Estimated by a model fitted to DFT

ML-HSE06 gives a Hf-site vacancy next to interstitial Na (V$_\text{Hf}$–Na$_\text{i}$) in monoclinic HfO$_2$ a binding energy (positive if they attract) (Fermi level at the host's own trapped hole's level) of 1.48 eV.